ML-r2SCAN predicts that LaZrTaN3 in No. 11 has an absorptive part ε_2 of the complex permittivity for 633 nm light of 8.0.